These calculated values have been blurred a little, so none is exact

SiC (space group P63mc), +1 state of Li atom at an interstitial site, 4H by approximate r2SCAN → energy barrier for diffusion (excluding formation) (within the (0 0 1) plane) 1.96 eV